Values estimated by a neural network for possibly hypothetical materials (not simulated directly).

orthorhombic Nd2Al2CoSi3 (space group Pban) was studied in ML-r²SCAN, where its K/G equals 1.39.
Ti2RhAu2 (space group Cmcm) was studied in ML-r²SCAN, where its cohesive energy with SOC equals 4.91 eV atom⁻¹.
Within ML-r²SCAN, triclinic Ta2Sn3Ir2Pt12W (space group P1) is found to have an energy of the lowest plasmon mode of 18.4 eV.
monoclinic Y2Ta3Si4 (space group P21/c) was studied in ML-r²SCAN, where its vF,rms equals 3.18 ×10⁵ m/s.
monoclinic K4Te3MoI6O25 (space group Pm) was studied in ML-r2SCAN shifted to the HSE06 gap, where its long-wavelength birefringence equals 0.113.
A (110) slab of monoclinic Sr2Mn3O8 (space group C2/m) (from the bulk band edges) was studied in ML-HSE06, where its EA equals 2.77 eV.
Y2Mn3AgF16 (space group P-1) was studied in ML-r2SCAN+U shifted to the HSE06 gap, where its refractive index n (λ → ∞) equals 1.564.
Within ML-r²SCAN, hexagonal BaLaAu2Sb2 (space group P-6m2) is found to have an average imaginary part of the interband relative permittivity (800–2500 nm) of 8.9.